TaRh₃ on an AlN (101̄0) substrate
functional: ML-r2SCAN with HSE06 band edges
remark: this method failed a lab check
electron Schottky barrier: 2.93 eV

V₂AlC on a diamond (111) substrate
functional: ML-r2SCAN with HSE06 band edges
remark: this method failed a lab check
electron Schottky barrier: 4.35 eV

GdSi on 3C-SiC(110)
functional: ML-r2SCAN with HSE06 band edges
remark: this method failed a lab check; 4f levels left out
electron Schottky barrier: 0.60 eV

NbRh on an AlN (0001̄) substrate
functional: ML-r2SCAN with HSE06 band edges
remark: this method failed a lab check
electron Schottky barrier: 2.21 eV

VIr on InGaP2(110)
functional: ML-r2SCAN with HSE06 band edges
remark: this method failed a lab check
electron Schottky barrier: 0.76 eV

Zr₂Ga on an InP (001) substrate
functional: ML-r2SCAN with HSE06 band edges
remark: this method failed a lab check
electron Schottky barrier: 0.29 eV

Sc₃RuC₄ on a β-Ga₂O₃ (2̄01) substrate
functional: ML-r2SCAN with HSE06 band edges
remark: this method failed a lab check
electron Schottky barrier: -0.36 eV

NbO on a F-terminated diamond (001) substrate
functional: ML-r2SCAN with HSE06 band edges
remark: this method failed a lab check
electron Schottky barrier: 0.68 eV

ZrSi on an AlN (0001) substrate
functional: ML-r2SCAN with HSE06 band edges
remark: this method failed a lab check
electron Schottky barrier: 2.51 eV

WIr on an AlGaSb₂ (110) substrate
functional: ML-r2SCAN with HSE06 band edges
remark: this method failed a lab check
electron Schottky barrier: 0.40 eV

VRh₃ on a 3C-SiC (110) substrate
functional: ML-r2SCAN with HSE06 band edges
remark: this method failed a lab check
electron Schottky barrier: 0.75 eV

Hf₅Si₃ on an InP (110) substrate
functional: ML-r2SCAN with HSE06 band edges
remark: this method failed a lab check
electron Schottky barrier: 0.32 eV

Nb3Ga2 on AlSb(001)
functional: ML-r2SCAN with HSE06 band edges
remark: this method failed a lab check
electron Schottky barrier: 1.03 eV

La3In on AlGaN2(10-10)
functional: ML-r2SCAN with HSE06 band edges
remark: this method failed a lab check
electron Schottky barrier: 1.79 eV

PtBi on BeTe(001)
functional: ML-r2SCAN with HSE06 band edges
remark: this method failed a lab check
electron Schottky barrier: 1.96 eV

HfAl₃ on an AlGaN₂ (0001̄) substrate
functional: ML-r2SCAN with HSE06 band edges
remark: this method failed a lab check
electron Schottky barrier: 1.50 eV